Machine-learned estimates follow: all values approximate what the named method would give, and none is a calculation or measurement. Some random noise has been added.

Method: estimated r2SCAN; property: bulk-to-interface transfer energy (dopant energy at the best interface site minus that in the semiconductor); structure: a substitutional P atom at the interface of YPd<sub>3</sub> on Si(001) (remark: an idealized interface); value: about -1.2 eV.
If you need the interface segregation energy (lowest-energy interface site minus semiconductor bulk site) for Sb at a site normally held by Si at the boundary between Si(110) and a film of Pt<sub>7</sub>Cu (relaxed from COD 9017665) (remark: an idealized interface), estimated r2SCAN gives -0.9 eV.
In the case of Cu(111) on BaO-terminated BaZrO<sub>3</sub>(001) with O at an areal density of 1.9 nm^-2 trapped beneath the film (remark: not checked against measurements), the relaxed work of separation (impurity left on the energetically preferred surface) from estimated r2SCAN is 1.03 J m-2.
With the estimated r2SCAN functional, the segregation energy (energy change on moving the dopant from inside the semiconductor to its most stable interface site) for the a-SnO<sub>2</sub>/Si(001) interface with Zn on a host lattice site (remark: an idealized interface; a learned potential made the glass) works out to -1.1 eV.
The estimated r2SCAN value of the segregation energy (final minus initial energy as the dopant leaves the semiconductor interior for the best interface site) for an interstitial Cr atom at the interface of ZrSi<sub>2</sub> on SiGe(110) (remark: an idealized interface) is -2.5 eV.
In estimated HSE06, the binding energy (positive if they attract) (between neutral defects) associated with the Sn-Zr pair (SnTi–ZrTi) in anatase (titanium dioxide) is about -0.12 eV.
Modelling interstitial B next to interstitial Nb in 3C-SiC (F-43m) with estimated HSE06, one finds that the E_bind for neutral defects (> 0 is attractive) is 2.1 eV.
